Er₉Fe₁₀Rh₁₀ in Immm, (001) surface | ML-DFT (r2SCAN) | E_surf: 1.81 J/m2
LiBeN in R3m, (0001) surface | ML-DFT (r2SCAN) | E_surf: 0.70 J/m2
La₅BiTe₄ in I4/mmm, (112) surface | ML-r2SCAN+rVV10 | E_surf: 0.66 J/m2
Ta₅IrGa₂ in P2/m, (30-2) surface | ML-DFT (r2SCAN) | E_surf: 2.48 J/m2